Rough figures, taken from calculations and perturbed at random

formula & space group & case & method & remark & result \\
\hline
yttrium sesquioxide & Ia-3, #206 & Pt$_{\mathrm{i}}$ migration, bixbyite, doubly positive & approximate r2SCAN meta-GGA & - & E$_{mig}$ for 3D diffusion 1.46 eV \\
lanthanum sesquioxide & P-3m1, #164 & P$_{\mathrm{i}}$ migration, hexagonal, net charge +5 & approximate HSE06 hybrid DFT & The lowest form's or the saddle's largest moves, in the smaller cell and then in HSE06, add up to over 0.8 Å, so HSE06's value is less sure & E$_{mig}$ within the (0 0 1) plane 2.75 eV \\
disilicon dinitride oxide & Cmc2$_{1}$, #36 & Zr$_{\mathrm{i}}$ migration, orthorhombic, doubly positive, unpaired electrons: 2 & approximate r2SCAN meta-GGA & - & migration barrier height along [0 0 1] 0.99 eV \\
aluminum(III) oxide & R-3c, #167 & Li$_{\mathrm{i}}$ migration, corundum, singly positive & approximate r2SCAN meta-GGA & - & E$_{mig}$ within the (0 0 1) plane 2.91 eV \\
beryllium monoxide & P6$_{3}$mc, #186 & K$_{\mathrm{i}}$ migration, wurtzite, singly positive & approximate HSE06 hybrid DFT & - & E$_{mig}$ within the (0 0 1) plane 1.2 eV \\
ZnS & F-43m & Ta migration by the interstitial mechanism, zinc-blende, charge +2, unpaired electrons: 3 & approximate HSE06 hybrid DFT & If the spin changes on the way, to 1 unpaired electrons, the barrier in r2SCAN could be as low as 1.21 eV; If the spin changes on the way, to 1 unpaired electrons, the barrier in HSE06 could be as low as 1.48 eV & E$_{mig}$ for 3D diffusion 2.09 eV \\
diindium trioxide & Ia-3, #206 & V$_{\mathrm{In}}$-mediated Hf$_{\mathrm{In}}$ diffusion, bixbyite, doubly negative & approximate r2SCAN meta-GGA & - & E$_{mig}$ for 3D diffusion 2.82 eV \\
aluminium arsenide & F-43m, #216 & B$_{\mathrm{i}}$ migration, zinc-blende, singly positive & approximate HSE06 hybrid DFT & - & E$_{mig}$ for 3D diffusion 0.44 eV \\